Formula  Symmetry  Case  Theory  Remark  Result
orthorhombic Ba$_4$O$_4$S$_3$  Amm2, No. 38  -  ML-r²SCAN  without LO-TO splitting  highest optical phonon frequency at Γ 711 cm⁻¹
trigonal Ag$_2$Al$_3$(0001) surface  P$\bar{3}$m1, No. 164  -  ML-r²SCAN+rVV10  -  WF 4.29 eV
tetragonal MgZn$_2$In$_6$Ni$_3$  I4/mcm, No. 140  -  ML-HSE  -  estimated E$_g$ 0.00 eV
tetragonal YCuOSe  P4/nmm, No. 129  Zr$_\text{Y}$ center  ML-r²SCAN with HSE06 band edges  further charges may be stable  transition level ε(0/1+) measured from the VBM 1.81 eV
tetragonal NaIn$_2$Bi$_3$(111) surface  P$\bar{4}$2$_1$m, No. 113  -  ML-r²SCAN+rVV10  -  γ$_{surf}$ 0.44 J/m^2
rhombohedral TlGeCl$_3$  R3m, No. 160  -  ML-r²SCAN and r²SCAN+rVV10  -  static ε$_r$ 20.5
trigonal RbK₂ScAs₂O₈  P3̄m1  -  ML-r²SCAN  -  static ε$_r$ 10.9
junction between CdSSe (Se fraction 0.1875) and HgCdSe (Hg fraction 0.1875), (001) orientation, at the in-plane lattice constant of CdSe  -  -  ML-HSE06 with spin–orbit coupling  this method failed a lab check  ΔE$_v$ (CdS$_{0.8125}$Se$_{0.1875}$ relative to Hg$_{0.1875}$Cd$_{0.8125}$Se) -0.38 eV
Mo(110)–PdSi(111) interface  -  -  ML-r²SCAN+rVV10  this method failed a lab check  ideal work of separation 3.98 J/m^2
amorphous Si70Pd30 oxynitride with 38% N  -  -  ML-r²SCAN  a learned potential made the glass  total dielectric constant (electronic + ionic) 8.2
cubic ordered Mg$_{0.25}$Zn$_{0.75}$S  P$\bar{4}$3m, No. 215  Li$_\text{Zn}$ center  ML-r²SCAN with HSE06 band edges  further charges may be stable  transition level ε(1-/0) measured from the VBM 0.51 eV
cubic BaLa$_2$O$_4$  Fd$\bar{3}$m, No. 227  -  ML-r²SCAN  -  electron band mass 0.54 mₑ